Estimated by a model fitted to DFT

Q: What does surrogate r²SCAN+rVV10 give for SrRuO$_3$(010) [Pnma] on a Cs$_2$Se$_3$(010) [Cmc2$_1$] substrate (remark: this method failed a lab check: work of separation)?
A: The work of separation W$_{sep}$ is 1 J/m2.

Q: What does surrogate r²SCAN+rVV10 give for MgB$_2$(10$\bar{1}$1) [P6/mmm] on a NaMgAs(101) [P4/nmm] substrate (remark: this method failed a lab check: work of separation)?
A: The work of separation W$_{sep}$ is 0.8 J/m2.

Q: What does surrogate r²SCAN+rVV10 give for Li(110) [Im$\bar{3}$m] on a ZrB$_2$(11$\bar{2}$0) [P6/mmm] substrate?
A: The work of separation W$_{sep}$ is 2.5 J/m2.

Task: estimate the surrogate r²SCAN+rVV10 result for LaGa$_2$(10$\bar{1}$2) [P6/mmm] on a ScSe(100) [Fm$\bar{3}$m] substrate.
Answer: work of separation W$_{sep}$ 1.1 J/m2

Q: What does surrogate r²SCAN+rVV10 give for Fm-3m Co2FeGa(100) on Pm-3m CsCl(110) (remark: this method failed a lab check: work of separation)?
A: The work of separation W$_{sep}$ is 0.4 J/m2.

Task: estimate the surrogate r²SCAN+rVV10 result for Ti$_3$AlC(100) [Pm$\bar{3}$m] on an AlF$_3$(11$\bar{2}$0) [R$\bar{3}$c] substrate (remark: this method failed a lab check: work of separation).
Answer: work of separation W$_{sep}$ 1 J/m2

Q: What does surrogate r²SCAN+rVV10 give for P42/mnm IrO2(110) on Pm-3m ScRh3(100)?
A: The work of separation W$_{sep}$ is 3.8 J/m2.

Task: estimate the surrogate r²SCAN+rVV10 result for NaBr(100) [Fm$\bar{3}$m] on a RbTmS$_2$(0001) [R$\bar{3}$m] substrate.
Answer: work of separation W$_{sep}$ 0.2 J/m2